As (0001) contact to monolayer ZrNCl | ML-r2SCAN+rVV10 | unrelaxed work of separation: 0.2 J/m²
Ba2SrCaTe4 (Cmc21) | ML-r2SCAN+rVV10 | shear modulus: 18 GPa
Mo2 O11 V2 (#8) | ML-r2SCANh | static permittivity: 33
Ag1 Mg1 Sn2 Te4 (#10) | ML-DFT (r2SCAN) | bulk modulus: 50 GPa
As2 B2 O7 Sr1 (#155) | ML-DFT (r2SCAN) | electronic permittivity: 3.1
Mn1 Ni1 O6 Zr2 (#146), temp. 300 K | ML-r2SCAN+U | isotopically pure lattice thermal conductivity: 7 W/(m K)
AuCa in contact with amorphous Al2O3, interfacial oxygen 7 nm⁻² | ML-DFT (r2SCAN) (remark: a learned potential made the glass; this method failed a lab check) | effective work function: 3.9 eV
Au1 Sn1 Zr6 (#200), (100) face | ML-DFT (r2SCAN) | surface energy: 1.8 J/m²
Nb5 Sn4 (#62), (010) face | ML-RPBE | adsorption energy of H by RPBE: -0.7 eV
AgUS3 (C2/m), Sr on U's site | ML-r2SCAN with HSE06 band edges (remark: further charges may be stable) | transition level above valence band (+1/0): 0.4 eV
cubic C (110)/cubic ScPdSb (110) heterointerface, fit 2 | ML-r2SCAN+rVV10 with HSE06 band edges | valence offset (film less substrate): -1.1 eV
amorphous Sr2Ta2O7 on InAlAs2 | ML-r2SCAN with hybrid band edges (remark: a learned potential made the glass; this method failed a lab check) | electron barrier: 1.7 eV
amorphous yttrium titanium silicon hafnium oxide (Y0.56Ti0.22Si0.2Hf0.02O1.72) | ML-r2SCAN+rVV10 (remark: a learned potential made the glass) | Young's modulus: 109 GPa
Fe1 Ge4 Hf2 (#63) | ML-DFT (r2SCAN) | resistivity at 300 K: 55 μΩ cm
Ag1 O1 Zr6 (#2), (012) face | ML-r2SCAN+rVV10 | work function: 3.7 eV
Au1 O3 Rh1 (#62), (100) face | ML-r2SCAN+rVV10 | ionization potential: 5.8 eV
C15 YPt2 (110) on tetragonal MoSi2 (001) | ML-r2SCAN+rVV10 (remark: this method failed a lab check) | work of separation: 3.5 J/m²
Fm-3m PaAs(100) on P-3m1 ZrSe2(0001) | ML-r2SCAN+rVV10 (remark: this method failed a lab check) | work of separation: 1.1 J/m²
orthorhombic SrZrO3 (001) on cubic Gd2O3 (110), fit 2 | ML-r2SCAN+rVV10 (remark: this method failed a lab check) | work of separation: 1.6 J/m²
Mg5CuSn4Bi2 (P-4m2) | ML-DFT (r2SCAN) | shear modulus: 16 GPa
HfGa3 on a BeTe (001) substrate | ML-DFT (r2SCAN) | interface energy: 0.8 J/m²
Sr3Ga3Ge2NbO14 (P321) | ML-DFT-PBEsol | shear modulus: 42 GPa
N3 Tm4 (#65), (110) face | ML-DFT (r2SCAN) | work function: 3.2 eV
Li5Sb6HIr4Pt9 (R3) | ML-hybrid DFT (HSE06) | estimated band gap: 0.0 eV